Machine-learning estimates, not calculations

Compound & Symmetry & System & Functional & Result \\
\hline
baddeleyite-type HfO2 & - & Fe atom at an interstitial site next to a N_i interstitial & ML-HSE06 & binding energy (positive if they attract) (Fe_i(+1) + N_i(-1) → Fe_i–N_i(0)) 0.89 eV \\
α-quartz SiO2 & P3221 & chromium interstitial paired with a H_i interstitial & ML-HSE06 & stabilization energy of the pair in Cr_i(0) + H_i(+1) → Cr_i–H_i(+1) 1.75 eV \\